Estimated by a model fitted to DFT

NaTl-type LiGa(110) on a cubic MgRh2O4(110) substrate by ML-r2SCAN+rVV10 (remark: this method failed a lab check: work of separation) → interface separation energy 3.4 J m⁻²
cubic ScPd3(110) on a cubic YPd3(100) substrate by ML-r2SCAN+rVV10 → interface separation energy 3.57 J m⁻²
tetragonal FePt(100) on an orthorhombic Ag3Sn(100) substrate by ML-r2SCAN+rVV10 → interface separation energy 2.67 J m⁻²
bcc Ta(110) on a hexagonal Ru7B3(10-10) substrate by ML-r2SCAN+rVV10 → interface separation energy 5.61 J m⁻²
P-6m2 LiPd(10-10) on I4/mmm Pt2Si(101) by ML-r2SCAN+rVV10 → interface separation energy 2.85 J m⁻²
P6/mmm YB2(11-20) on P63/mcm Sc5Ge3(10-10) by ML-r2SCAN+rVV10 → interface separation energy 2.75 J m⁻²
I41/amd LuVO4(110) on Fm-3m GeTe(100) by ML-r2SCAN+rVV10 → interface separation energy 0.25 J m⁻²
hexagonal NbB2(10-11) on a rhombohedral MgPSe3(0001) substrate by ML-r2SCAN+rVV10 (remark: this method failed a lab check: work of separation) → interface separation energy 0.47 J m⁻²
monoclinic Gd3BiO3(100) on a cubic KZnF3(100) substrate by ML-r2SCAN+rVV10 → interface separation energy 1.14 J m⁻²
orthorhombic ScSi(001) on a rock-salt ErAs(100) substrate by ML-r2SCAN+rVV10 → interface separation energy 1.31 J m⁻²
Fm-3m ThGe(100) on P63/mmc Ti3SiC2(10-12) by ML-r2SCAN+rVV10 → interface separation energy 2.36 J m⁻²
cubic BP(111)A on a cubic C(111) substrate by ML-r2SCAN+rVV10 → interface separation energy 5.2 J m⁻²
Cmcm ZrSi(010) on R-3m SrCN2(11-20) by ML-r2SCAN+rVV10 (remark: this method failed a lab check: work of separation) → interface separation energy 0.67 J m⁻²
Cmcm TaB(001) on P21/c Ba2Bi2O5(100) by ML-r2SCAN+rVV10 (remark: this method failed a lab check: work of separation) → interface separation energy 1.93 J m⁻²
hexagonal NdGa2(10-11) on a fcc Cu(111) substrate by ML-r2SCAN+rVV10 → interface separation energy 2.53 J m⁻²
R-3m Sb(0001) on Pnnm Zr2Se(010) by ML-r2SCAN+rVV10 → interface separation energy 1.53 J m⁻²